Estimated by a model fitted to DFT

{"formula": "I4/mcm CuAl2(101) on Im-3m Fe(110)", "xc": "ML-predicted r²SCAN+rVV10", "work of separation [J/m²]": 3.7}
{"formula": "rhombohedral Ge4As2Te7(0001) covered by orthorhombic HfSi2(010)", "xc": "ML-predicted r²SCAN+rVV10", "remark": "this method failed a lab check: work of separation", "work of separation [J/m²]": 1.7}
{"formula": "orthorhombic OsP2(101) covered by cubic ZnGa2O4(100)", "xc": "ML-predicted r²SCAN+rVV10", "work of separation [J/m²]": 2.3}
{"formula": "cubic antiperovskite K3OI(110) covered by monoclinic As2Se3(010)", "xc": "ML-predicted r²SCAN+rVV10", "work of separation [J/m²]": 0.3}
{"formula": "rhombohedral KPrTe2(10-14) covered by cubic LaCd(110)", "xc": "ML-predicted r²SCAN+rVV10", "remark": "this method failed a lab check: work of separation", "work of separation [J/m²]": 0.8}
{"formula": "P-6m2 TaN(10-10) on I4/mmm MoSi2(101)", "xc": "ML-predicted r²SCAN+rVV10", "work of separation [J/m²]": 2.3}
{"formula": "P63/mmc Tc(0001) on I41/a BaWO4(001)", "xc": "ML-predicted r²SCAN+rVV10", "remark": "this method failed a lab check: work of separation", "work of separation [J/m²]": 1}
{"formula": "L12 ThRh3(111) covered by D019 Ti3Al(0001)", "xc": "ML-predicted r²SCAN+rVV10", "work of separation [J/m²]": 4.7}
{"formula": "cubic Pd13Te3(111) covered by tetragonal TaRu(101)", "xc": "ML-predicted r²SCAN+rVV10", "work of separation [J/m²]": 4}
{"formula": "B2 YbIn(110) covered by tetragonal Mo2B(001)", "xc": "ML-predicted r²SCAN+rVV10", "work of separation [J/m²]": 3.1}
{"formula": "wurtzite-derived Mg2PN3(100) covered by rhombohedral Bi4Se3(0001)", "xc": "ML-predicted r²SCAN+rVV10", "remark": "this method failed a lab check: work of separation", "work of separation [J/m²]": 0.5}
{"formula": "orthorhombic Rb2Se3(010) covered by 3C-Ag(100)", "xc": "ML-predicted r²SCAN+rVV10", "remark": "this method failed a lab check: work of separation", "work of separation [J/m²]": 0.5}
{"formula": "cubic PtP2(110) covered by orthorhombic CsPbBr3(010)", "xc": "ML-predicted r²SCAN+rVV10", "work of separation [J/m²]": 0.6}
{"formula": "tetragonal TlInTe2(100) covered by orthorhombic PtGe2(110)", "xc": "ML-predicted r²SCAN+rVV10", "remark": "this method failed a lab check: work of separation", "work of separation [J/m²]": 0.6}
{"formula": "P4/mbm Hf3Si2(100) on Pbcn Mo2C(101)", "xc": "ML-predicted r²SCAN+rVV10", "work of separation [J/m²]": 4.5}
{"formula": "α-GaGeTe(0001) covered by 3C-Ag(111)", "xc": "ML-predicted r²SCAN+rVV10", "remark": "this method failed a lab check: work of separation", "work of separation [J/m²]": 0.6}
{"formula": "half-Heusler YNiSb(110) covered by tetragonal CrO2(110)", "xc": "ML-predicted r²SCAN+rVV10", "remark": "this method failed a lab check: work of separation", "work of separation [J/m²]": 2.6}
{"formula": "Nb(110) deposited on ZrSi2(001)", "xc": "ML-predicted r²SCAN+rVV10", "remark": "this method has passed no lab check, and failed one on pairs that react", "work of separation [J/m²]": 3.6}
{"formula": "cubic ScS(100) covered by body-centered cubic Na(100)", "xc": "ML-predicted r²SCAN+rVV10", "work of separation [J/m²]": 0.4}
{"formula": "orthorhombic ScAlO3(100) covered by cubic Lu2Ti2O7(110)", "xc": "ML-predicted r²SCAN+rVV10", "work of separation [J/m²]": 1.5}
{"formula": "Pm-3m LuMg(110) on R-3m HgIn(01-12)", "xc": "ML-predicted r²SCAN+rVV10", "work of separation [J/m²]": 2.1}
{"formula": "cubic YZn(100) covered by γ-Ni(110)", "xc": "ML-predicted r²SCAN+rVV10", "work of separation [J/m²]": 4.4}
{"formula": "cubic LaH2(110) covered by hexagonal Nb3S4(10-10)", "xc": "ML-predicted r²SCAN+rVV10", "work of separation [J/m²]": 1.6}
{"formula": "emplectite BiCuS2(001) covered by orthorhombic Ba3P4(110)", "xc": "ML-predicted r²SCAN+rVV10", "work of separation [J/m²]": 0.9}